Estimates from a network trained on simulations for real and hypothetical materials

formula, symmetry, case, theory, remark, result
Mg3Pd2Cu, Cmmm, -, "ML-r2SCAN, quasi-harmonic to first order", -, r2SCAN-calculated average linear thermal expansivity at room temperature 17.1 ppm/°C
Fr7MgAg3Bi4, P4/nmm, -, ML-r2SCAN+rVV10, -, conduction-band effective mass 0.200 m_0
"PbS(111)/MgMoN2(10-14) stack, coincidence cell 2", -, -, ML-r2SCAN+rVV10, this method failed a lab check, ideal work of separation 1.07 J m⁻²
Ba4Se3I2F3, P21, temperature: 300, ML-r²SCAN, -, "lattice contribution to the thermal conductivity at room temperature (directional average, single isotope per element, r2SCAN + BTE) 0.72 W/m·K"